Approximate values from a learned model for known or invented materials

When SiO2–GeO2–TiO2 glass (83 mol% SiO2, 11 mol% GeO2, 6 mol% TiO2) is calculated with ML-r2SCAN+rVV10 (remark: a learned potential made the glass), the average bond length is 1.64 Å.
We ran ML-r2SCAN+rVV10 on Zn5Si64Se31 glass (at.%) (remark: a learned potential made the glass) and found that its average bond length is 2.37 Å.
We ran ML-r2SCAN+rVV10 on CaO–TeO2 glass (85 mol% CaO, 15 mol% TeO2) (remark: a learned potential made the glass) and found that its average bond length is 2.33 Å.
We ran ML-DFT (r2SCAN) on Ti64W10B26 glass (at.%) (remark: a learned potential made the glass) and found that its average bond length is 2.69 Å.
When Ca73Fe5H22 glass (at.%) is calculated with ML-DFT (r2SCAN) (remark: a learned potential made the glass), the average bond length is 3.37 Å.
We ran ML-r2SCAN+rVV10 on Ta75Ge8As17 glass (at.%) (remark: a learned potential made the glass) and found that its average bond length is 2.90 Å.
When HfO2–Al2O3–MgO glass (65.9 mol% HfO2, 11.7 mol% Al2O3, 22.3 mol% MgO) is calculated with ML-r2SCAN+rVV10 (remark: a learned potential made the glass), the average bond length is 2.04 Å.
We ran ML-r2SCAN+rVV10 on Ta2O5–Nb2O5–BaO glass (84.8 mol% Ta2O5, 5.7 mol% Nb2O5, 9.5 mol% BaO) (remark: a learned potential made the glass) and found that its average bond length is 2.03 Å.
We ran ML-DFT (r2SCAN) on Fe58Al14Si7B21 glass (at.%) (remark: a learned potential made the glass) and found that its average bond length is 2.47 Å.
When amorphous Bi71Nb22Ti7 oxide is calculated with ML-r2SCAN+rVV10 (remark: a learned potential made the glass), the average bond length is 2.21 Å.
When amorphous Al85B15 oxynitride with 23% N is calculated with ML-r2SCAN+rVV10 (remark: a learned potential made the glass), the average bond length is 1.78 Å.
When ZrO2–La2O3–TiO2 glass (49.7 mol% ZrO2, 18.3 mol% La2O3, 32 mol% TiO2) is calculated with ML-r2SCAN+rVV10 (remark: a learned potential made the glass), the average bond length is 2.22 Å.